# Output of a DFT surrogate for known or invented materials

When Ag4Si3B3O12Br (P-43n, No. 218) is calculated with ML-r²SCAN+rVV10, the enthalpy of formation is -2.14 eV/atom.
We ran ML-HSE on IrCa4O6 (R-3c, No. 167) and found that its predicted electronic band gap is 1.39 eV.
When Sc2O5S (P2_1/c, No. 14) is calculated with ML-r²SCANh (remark: without LO-TO splitting), the ω_max(Γ) is 1098 1/cm.
When HoVPt4 (I4122) is calculated with ML-r²SCAN, the bulk resistivity at room temperature is 38.4 μΩ·cm.
We ran ML-r²SCAN+rVV10 on an IrO2(110) contact to single-layer GaTe and found that its unrelaxed work of separation W_sep is 0.65 J/m^2.
When Sr9Ge2PbC6O12 (P1, No. 1) is calculated with ML-HSE, the predicted electronic band gap is 2.50 eV.
We ran ML-r²SCAN on Mo3Cr2O12 (C2/c, No. 15) and found that its high-frequency dielectric constant ε∞ (r2SCAN) is 3.94.
When Bi4Y5Te5 (I4/mmm, No. 139) is calculated with ML-r²SCAN, the shear modulus G is 32.2 GPa.